# Predictions of a model fitted to DFT for known or invented materials (not simulated directly)

| Formula | Symmetry | Functional | Ionic part of the relative permittivity |
|---|---|---|---|
| Fr3Fe2F9 | #194 | ML-r2SCAN+U and HSE06 | 4.6 |
| BaY2O4 | Cmcm | ML-DFT-r2SCAN | 14.9 |
| Ba2H2Te2S | #12 | ML-r2SCAN and r2SCAN+rVV10 | 5.8 |
| Ba2CaMg2Sb2F4 | #5 | ML-DFT-r2SCAN | 9.5 |
| Ca3AlP3 | #64 | ML-r2SCAN and r2SCAN+rVV10 | 8.3 |
| ordered InAs0.2P0.8 | #36 | ML-r2SCAN and r2SCAN+rVV10 | 2.69 |
| C10H24BrPu2NaO5 | #5 | ML-r2SCAN and r2SCAN+rVV10 | 2.07 |
| CaTi4(AsO4)6 | #148 | ML-DFT-r2SCAN | 11.8 |
| Cu2Ta2O7 | #157 | ML-r2SCAN+U and HSE06 | 32.1 |
| Ga3NbSe3S | #160 | ML-DFT-r2SCAN | 1.26 |
| TbZrO3Cl | #12 | ML-DFT-r2SCAN | 11.8 |
| CrOF | #61 | ML-r2SCAN and r2SCAN+rVV10 | 3.30 |
| SrPdF6 | #166 | ML-DFT-r2SCAN | 5.6 |
| Cs2WS4 | #62 | ML-r2SCAN and r2SCAN+rVV10 | 2.52 |
| RbPTeO5 | #2 | ML-DFT-r2SCAN | 6.7 |
| Be3ZnO4 | #221 | ML-DFT-r2SCAN | 9.1 |